Surrogate-model predictions

alpha-quartz SiO2 in P3221, Mg occupying one Si site in the first coordination shell of O at an interstitial site by ML-estimated HSE06 => fixed-charge binding energy (q = -1) 1.98 eV
4H-SiC, F_C substitution next to Se at a C site by ML-estimated HSE06 => binding energy (positive if they attract) (F_C(-1) + Se_C(0) → F_C–Se_C(-1)) 1.68 eV
polar orthorhombic HfO2 in Pca21, complex of a phosphorus atom occupying a hafnium site and tungsten on the hafnium site by ML-predicted HSE06 => association energy for P_Hf(+1) + W_Hf(+2) + h⁺ → P_Hf–W_Hf(+4) 0.26 eV
rhombohedral perovskite LaAlO3, nearest-neighbour configuration of Si occupying one Al site and a single Ta atom replacing La by estimated HSE06 => binding energy for all-neutral constituents 0.46 eV
cubic BN, nearest-neighbour pair of substitutional Si on the N site and C at a site normally held by N by estimated HSE06 => binding energy of the pair in charge state 0 1.39 eV
hexagonal GaN, one F atom in an interstitial position adjacent to one Li atom in an interstitial position by surrogate HSE06 => neutral-state association energy 3.43 eV
diamond (C), nearest-neighbor pair of interstitial hydrogen and a B_C substitution by surrogate HSE06 => binding energy (positive if they attract) (B_C(-1) + H_i(+1) → B_C–H_i(0)) 2.07 eV